# Properties predicted by machine learning for materials that may not exist (not simulated directly)

Formula  Space group  Case  Theory  Remark  Result
In3NSi  Cmcm  (131) surface  ML-r2SCAN  -  specific surface energy 0.46 J m⁻²
melt-quenched amorphous La–Ti–Al–O (28.9 at.% La, 7.3 at.% Ti, 2.3 at.% Al and 61.5 at.% O)  -  -  ML-r2SCAN  a learned potential made the glass  ε(0) 24.5
melt-quenched amorphous SbTeSe (atomic ratio Sb:Te:Se = 21:56:23)  -  -  an ML model of a learned potential  -  density 5.70 g/cm^3
Ga0.9375In0.0625N/In0.1875Al0.6875Ga0.125N grown on Al0.75Ga0.25N(0001)  -  -  ML-HSE06 + spin-orbit coupling  this method failed a lab check  VBM of In0.0625Ga0.9375N relative to In0.1875Al0.6875Ga0.125N 0.35 eV
indium aluminum fluoride (InAlF4)  P4/mbm  fluorine vacancy (Vac_F) diffusion, ion charge: -1, path: the easiest  ML-r2SCAN+rVV10 on a learned potential's paths  -  migration energy barrier 0.34 eV
Ta(110)/BaO-terminated cubic perovskite-type BaTiO3(001) interface  -  -  ML-r2SCAN+rVV10  this method failed a lab check  work of separation W_sep 1.21 J m⁻²
iron beryllium silicide (Fe6BeSi5)  Immm  -  ML-r2SCAN  -  formation energy per atom -0.27 eV atom⁻¹
GdIn3O6  I41/a  -  ML-r2SCAN  -  shear modulus 52 GPa
AgCeZnAs2  P3m1  -  ML-HSE06  -  estimated band gap 0.89 eV
Er3Si5 on c-BN(110)  -  -  ML-r2SCAN  -  interface energy 2.72 J m⁻²
nickel osmium oxide (Ni3Os2O8)  C2/m  (100) surface  ML-r2SCAN  -  specific surface energy 0.89 J m⁻²
HoY(GdO3)2  R-3  -  ML-r2SCAN0  -  clamped-ion dielectric permittivity ε(∞) 3.57
Sc3Ru2Mg intermetallic  Cmmm  -  ML-r2SCAN  -  free-carrier plasma frequency 4.05 eV
sodium scandium vanadium oxide (NaScV2O7)  C2  -  ML-r2SCAN0  -  static ε_r 11.3
strontium lead sulfide (SrPb3S4)  R-3m  -  ML-HSE06  -  estimated band gap 1.48 eV
Ba3Th2Ga6Sn3N16  P21/m  -  ML-GW (G₀W₀@HSE06)  -  estimated band gap 2.83 eV
Fm-3m HfB12(111) on P21/m HfS3(001), fit 2  -  -  ML-r2SCAN+rVV10 with HSE06 band edges  this method failed a lab check  φ_Bn 0.23 eV
strontium tin oxide (Sr2SnO4)  Cmce  lithium dopant on a strontium site  ML-r2SCAN with HSE06 band edges  further charges may be stable  ε(0/-1) − E_v 1.23 eV
CuCd2AlHf4  I-42m  -  ML-r2SCAN+rVV10  without LO-TO splitting  highest Γ-point phonon frequency 281 cm⁻¹
a-Ga0.7In0.3O1.09N0.27/4H-SiC  -  -  ML-r2SCAN with hybrid band edges  a learned potential made the glass; this method failed a lab check  conduction-band offset ΔE_c (Ga0.7In0.3O1.09N0.27 minus 4H-SiC) -1.85 eV
β-Al0.5In0.25Ga1.25O3/β-In0.25Al0.75GaO3 grown on β-Al0.5Ga1.5O3(010)  -  -  an ML model of a dielectric-dependent hybrid + spin-orbit coupling  this method failed a lab check  VBM of β-Al0.5In0.25Ga1.25O3 relative to β-Al0.75In0.25GaO3 0.09 eV
calcium rhodium silicide (CaRh2Si)  P6_3/mmc  (11-20) surface  ML-r2SCAN  -  vacuum work function 3.81 eV
Ni  -  dilute Rh impurity  ML-r2SCAN  -  impurity solution energy relative to its pure element 0.18 eV
CoBe2 intermetallic  P4  -  ML-r2SCAN  -  shear modulus 135 GPa